Rough figures, taken from calculations and perturbed at random

According to approximate HSE06, In substituting for Hf in polar orthorhombic HfO2 has a transition level above valence band (0/-1) of 0.55 eV.
According to approximate HSE06, Y at a site normally held by Al and one O atom in an interstitial position on neighbouring sites in α-Al2O3 has a transition level above valence band (+1/0) of 0.9 eV.